I4/mmm In(101) on Pm-3m ScAl3(100)
functional: ML-r2SCAN+rVV10
remark: this method failed a lab check
work of separation: 1.66 J/m²

Fm-3m YSb(100) on R-3m GeSb₂Te₄(0001)
functional: ML-r2SCAN+rVV10
remark: this method failed a lab check
work of separation: 0.43 J/m²

Cmc2₁ MoP₂(021) on Fm-3m Co₂FeAl(111)
functional: ML-r2SCAN+rVV10
remark: this method failed a lab check
work of separation: 4.02 J/m²

I4/mmm MoSi₂(001) on F-43m BeTe(110)
functional: ML-r2SCAN+rVV10
remark: this method failed a lab check
work of separation: 0.80 J/m²

Fd-3m LiGa(111) on Pmc2₁ InGaN₂(010) [wurtzite (10-10)]
functional: ML-r2SCAN+rVV10
remark: this method failed a lab check
work of separation: 1.84 J/m²

P63/mmc AlTi4N3(0001) on Pnma Bi2S3(100)
functional: ML-r2SCAN+rVV10
remark: this method failed a lab check
work of separation: 3.43 J/m²

P63/mmc C(0001) on Fm-3m LiCl(100)
functional: ML-r2SCAN+rVV10
remark: this method failed a lab check
work of separation: 0.27 J/m²

P-42₁c Pd₄Se(100) on I4/mmm Bi₂O₂Se(101)
functional: ML-r2SCAN+rVV10
remark: this method failed a lab check
work of separation: 1.54 J/m²

P2₁/c MoO₂(10-1) on P-3m1 Co₂AlSi₂(0001)
functional: ML-r2SCAN+rVV10
remark: this method failed a lab check
work of separation: 1.82 J/m²

I4₁md TaAs(101) on F-43m BeS(110)
functional: ML-r2SCAN+rVV10
remark: this method failed a lab check
work of separation: 0.75 J/m²

Fm-3m Ca(100) on P4/nmm CaHCl(001)
functional: ML-r2SCAN+rVV10
remark: this method failed a lab check
work of separation: 0.24 J/m²

Pm-3m TlCl(110) on F-43m AlSb(111)A, coincidence cell 3
functional: ML-r2SCAN+rVV10
remark: this method failed a lab check
work of separation: 0.73 J/m²

P6₃/mmc MoTe₂(0001) on Pm-3m ZrRh₃(111)
functional: ML-r2SCAN+rVV10
remark: this method failed a lab check
work of separation: 1.69 J/m²

Fm-3m CaSe(100) on Cc Cu₂GeS₃(010)
functional: ML-r2SCAN+rVV10
remark: this method failed a lab check
work of separation: 0.50 J/m²

Fm-3m Cu(100) on Cmc2₁ BaZnF₄(010)
functional: ML-r2SCAN+rVV10
remark: this method failed a lab check
work of separation: 0.50 J/m²

Fm-3m Pd(100) on P-6m2 MoP(10-11)
functional: ML-r2SCAN+rVV10
remark: this method failed a lab check
work of separation: 4.21 J/m²

Pm-3m RuAl(100) on Amm2 BaTiO₃(100)
functional: ML-r2SCAN+rVV10
remark: this method failed a lab check
work of separation: 3.31 J/m²

I4/mcm Mo₅Ge₃(110) on Pm-3m NdCd(100), coincidence cell 2
functional: ML-r2SCAN+rVV10
remark: this method failed a lab check
work of separation: 3.01 J/m²

P63mc CdS(11-20) on P21/c Ba2Bi2O5(10-1)
functional: ML-r2SCAN+rVV10
remark: this method failed a lab check
work of separation: 0.56 J/m²

Pnnm FeAs₂(101) on Pmmn Cu₃Al(001)
functional: ML-r2SCAN+rVV10
remark: this method failed a lab check
work of separation: 2.47 J/m²

I41/amd YSi2(001) on P42/mnm TaO2(110)
functional: ML-r2SCAN+rVV10
remark: this method failed a lab check
work of separation: 1.32 J/m²

Fm-3m LiF(100) on Pm-3m KMgH₃(110)
functional: ML-r2SCAN+rVV10
remark: this method failed a lab check
work of separation: 0.42 J/m²

P6/mmm TaB₂(0001) on R-3m UO₂F₂(0001)
functional: ML-r2SCAN+rVV10
remark: this method failed a lab check
work of separation: 2.02 J/m²

Cmcm BaPd(010) on R-3m SnSb2Te4(0001)
functional: ML-r2SCAN+rVV10
remark: this method failed a lab check
work of separation: 0.85 J/m²